Machine-learning estimates, not calculations

Within ML-predicted HSE, the Te_O–Nb_Hf complex in monoclinic HfO2 (space group P21/c, No. 14) (remark: shallow levels aren't counted) is found to have an ε(2-/-) − E_v of 5.53 eV.